# ML estimates for possibly hypothetical materials (not simulated directly)

Task: estimate the ML-r²SCAN result for Ti<sub>3</sub>Mn<sub>4</sub>Be<sub>17</sub>Nb<sub>2</sub>Al [P-4m2].
Answer: predicted band-gap energy 0.00 eV

Q: What does ML-r²SCAN give for Ca<sub>3</sub>Ga<sub>5</sub>Cu<sub>2</sub>Si<sub>4</sub>Au<sub>2</sub> [P-62m]?
A: The predicted band-gap energy is 0.00 eV.

Task: estimate the ML-r²SCAN result for Ba6IrCu2 [Pnnm].
Answer: predicted band-gap energy 0.00 eV

Q: What does ML-r²SCAN give for Ti<sub>2</sub>TaCNi<sub>2</sub> [I4/mmm]?
A: The predicted band-gap energy is 0.00 eV.

Q: What does ML-r²SCAN give for Cu<sub>3</sub>Sn<sub>2</sub>Te<sub>2</sub>Se<sub>4</sub> [Cmcm]?
A: The predicted band-gap energy is 0.00 eV.

Q: What does ML-r²SCAN give for Ta<sub>2</sub>TiZnGaFe [Cmc2<sub>1</sub>]?
A: The predicted band-gap energy is 0.00 eV.

Q: What does ML-r²SCAN give for Tm<sub>4</sub>Ni<sub>3</sub>Ga [Pmm2] (remark: 4f levels left out)?
A: The predicted band-gap energy is 0.00 eV.

Task: estimate the ML-r²SCAN result for Zn<sub>3</sub>Cu<sub>6</sub>Ag<sub>2</sub>Pt<sub>4</sub> [I-4].
Answer: predicted band-gap energy 0.00 eV

Q: What does ML-r2SCAN+rVV10 give for BeAl<sub>2</sub>SiAs<sub>4</sub> [I-4]?
A: The predicted band-gap energy is 1.40 eV.

Task: estimate the ML-r2SCAN+U result for CeTiF6 [Immm].
Answer: predicted band-gap energy 1.02 eV

Task: estimate the ML-GGA-PBEsol result for Y<sub>4</sub>Ni<sub>3</sub>Pt<sub>9</sub> [Pm-3m].
Answer: predicted band-gap energy 0.00 eV

Task: estimate the ML-r²SCAN result for ZrTi2Fe8Ge4Mo [Cmm2].
Answer: predicted band-gap energy 0.00 eV

Task: estimate the ML-revTPSS result for YIr<sub>3</sub>Si [Pm].
Answer: predicted band-gap energy 0.00 eV

Task: estimate the ML-r2SCAN+rVV10 result for BaCa<sub>4</sub>Mn<sub>2</sub>SnP<sub>6</sub> [Ibam].
Answer: predicted band-gap energy 0.63 eV

Q: What does ML-r2SCAN+rVV10 give for Sc3RuAt4 [I41/a]?
A: The predicted band-gap energy is 0.00 eV.

Task: estimate the ML-r2SCAN+rVV10 result for InZrS<sub>2</sub> [P3m1].
Answer: predicted band-gap energy 0.00 eV